Surrogate-model predictions

{"formula": "monoclinic HfO2", "case": "Hf-site W paired with the vanadium interstitial", "xc": "ML-predicted HSE06", "binding energy (positive if they attract) (W_Hf(0) + vanadium_i(+1) → W_Hf–vanadium_i(+1)) [eV]": 0.7}
{"formula": "Si-I", "case": "Mn interstitial beside a V_Si vacancy", "xc": "surrogate HSE06", "charge-neutral pair binding energy [eV]": 3.11}